Formula; Symmetry; Method; Hole effective mass [mₑ]
Br4PaRb; C2/m, No. 12; ML-r2SCAN+rVV10; 8.3
Ba5InTe2Se4; P2/c; ML-r2SCAN+rVV10; 4.2
Rb2Sr2US6; C2/m; ML-r2SCAN+rVV10; 2.54
Ba8CuP5; I-4, No. 82; ML-r2SCAN+rVV10; 1.86
O5RhScZn2; Pbcn, No. 60; ML-r2SCAN; 3.11
ClF5Mn3; Cmmm, No. 65; ML-r2SCAN+U; 4.0
Bi7Cl4LaNa12O15; P2_1, No. 4; ML-r2SCAN+rVV10; 1.83
Cu2Mn3(AsO4)3; Pm-3m; ML-r2SCAN+U; 6.9
Cs3KYHg4Cl15; P21/m; ML-r2SCAN+rVV10; 3.7
CsAgSbF5; Cmcm; ML-r2SCAN; 5.5
ZnBe4Se5; C2; ML-r2SCAN+rVV10; 0.63
C12H12Br3N2Sb; P-1, No. 2; ML-r2SCAN+rVV10; 5.4
CdF8HgTl2; F222, No. 22; ML-r2SCAN; 4.0
F6NpRb2; Immm, No. 71; ML-r2SCAN; 48
KBeVO4; Pnma; ML-r2SCAN; 3.3
Cs3Ge2H4Cl3; Imm2; ML-r2SCAN+rVV10; 0.51